ML estimates (not calculations)

With ML-r2SCAN+rVV10, we obtain for BaGe$_4$O$_9$ (P321, trigonal) a predicted band gap of 4.02 eV.
Calculations on Ti$_8$ZrSi$_2$As$_5$ (Pmmn, orthorhombic) with ML-r2SCAN yield a plasma frequency of 2.42 eV.
With ML-r2SCAN, we obtain for CoMgSb (P4/nmm, tetragonal) a plasma frequency of 3.11 eV.
With ML-r2SCAN, we obtain for TiAl$_3$N$_4$ (Pm$\bar{3}$m, cubic) a mean linear thermal expansion at 300 K of 7.5 ppm/K.
With ML-r2SCAN with HSE06's shift, we obtain for melt-quenched amorphous 56.2La$_2$O$_3$-43.8TiO$_2$ (mol%) (remark: a learned potential made the glass; this method failed a lab check) a predicted Tauc gap of 4.69 eV.
Calculations on two-layer NiTe with ML-r2SCAN+rVV10 (remark: this method failed a lab check) yield a work of separation of 0.607 J/m².
With an ML model of the study of adsorption in HSE06 (starting from r2SCAN's structures), we obtain for the (010) facet of Ru$_3$Pd$_2$GaTb$_2$ (Cmcm, orthorhombic) an adsorption energy of OH by HSE06 of -1.26 eV.
Calculations on CrGaY$_2$C (P4/mmm, tetragonal) with ML-r2SCAN yield a plasma frequency of 2.83 eV.
With ML-HSE06 + SOC, we obtain for Si$_{0.46875}$Ge$_{0.53125}$/Si$_{0.21875}$Ge$_{0.78125}$, (001) orientation, at the in-plane lattice constant of GaAs (remark: this method failed a lab check) a hole barrier from the first layer into the second of -0.15 eV.
Calculations on MnSb (10$\bar{1}$0) (P6$_3$/mmc) on a LuNbO$_4$ (22$\bar{1}$) (C2/c) substrate with ML-r2SCAN+rVV10 with HSE06 band edges (remark: this method failed a lab check) yield an electron barrier of 1.19 eV.
With ML-r2SCAN+rVV10, we obtain for monolayer h-BN in contact with Pd (111) a unrelaxed work of separation of 0.54 J/m².
With ML-r2SCAN+rVV10, quasi-harmonic to first order, we obtain for Zn$_{16}$GeAs$_{15}$ (I$\bar{4}$3m, cubic) a mean linear thermal expansion at 300 K by r2SCAN of 10.0 10⁻⁶/K.
With ML-r2SCAN+rVV10, we obtain for RuGa$_2$CsO$_6$ (Cmcm, orthorhombic) a shear modulus of 29.5 GPa.
With ML-HSE06 + SOC, we obtain for In$_{0.6875}$Ga$_{0.3125}$As/AlAs$_{0.5625}$Sb$_{0.4375}$, (001) orientation, at the in-plane lattice constant of In$_{0.75}$Al$_{0.25}$As (remark: this method failed a lab check) a hole barrier from the first layer into the second of 0.07 eV.
With ML-r2SCAN+rVV10, we obtain for melt-quenched amorphous 71.8SiO$_2$-15.4K$_2$O-12.8B$_2$O$_3$ (mol%) (remark: a learned potential made the glass) a Young's modulus of 35.7 GPa.
With ML-r2SCAN, we obtain for CaTa2Ru3 (P-3m1) a bulk modulus of 184 GPa.
With an ML model of a learned potential, we obtain for melt-quenched amorphous 58.4MgO-33.5SiO$_2$-8.1Sc$_2$O$_3$ (mol%) a density of 2.95 g/cm³.
Calculations on the 4H-SiC–a-N$_2$O$_5$ interface with ML-r2SCAN with hybrid band edges (remark: a learned potential made the glass; this method failed a lab check) yield an electron barrier of 2.10 eV.
With ML-r2SCAN, we obtain for In$_2$V$_2$SF$_7$ (P4/nmm, tetragonal) a hole mass of 5.6 m_e.
With ML-r2SCAN+rVV10, we obtain for the (110) surface of GeS2 (Ibam) an ionization energy of 6.59 eV.
With ML-r2SCAN+rVV10, we obtain for Bi$_6$GeSe$_{10}$ (R$\bar{3}$m, rhombohedral) an electron effective mass of 0.209 electron masses.
With ML-r2SCAN+rVV10 with HSE06 band edges, we obtain for monolayer MoTe$_2$ in contact with ZrN (100) (remark: this method failed a lab check) an electron barrier of 0.40 eV.
With ML-r2SCAN, we obtain for MgNbPt$_2$ (P4/mmm, tetragonal) a phonon-limited resistivity at 300 K of 9.0 μΩ cm.
With ML-r2SCAN, we obtain for the (01$\bar{1}$8) facet of TiGa$_3$Ni$_{24}$Te$_6$Rh$_2$ (R3m, rhombohedral) a work function of 4.47 eV.